ML estimates for materials that may not exist:

According to ML-r²SCAN+rVV10, melt-quenched amorphous As20Ga13Se67 (remark: a learned potential made the glass) has a mean bond length of 2.420 Å. At the ML-r²SCAN+rVV10 level, amorphous Al79Bi10N11 oxynitride with 36% N (remark: a learned potential made the glass) shows a mean bond length of 1.909 Å.